Surrogate-model predictions

[ML-estimated r2SCAN+rVV10] TaB2(10-12) (P6/mmm) on top of SnSe(100) (Pnma) (remark: this method failed a lab check: work of separation): work of separation = 1.73 J/m²
[ML-estimated r2SCAN+rVV10] Bi2Te3(0001) (R-3m) on top of Nd2O2Se(0001) (P-3m1): work of separation = 0.42 J/m²
[ML-estimated r2SCAN+rVV10] Hf2Te(001) (C2/m) on top of NbGa3(001) (I4/mmm): work of separation = 1.77 J/m²
[ML-estimated r2SCAN+rVV10] W(110)–YB6(111) interface (remark: this method has passed no lab check, and failed one on pairs that react): work of separation = 3.77 J/m²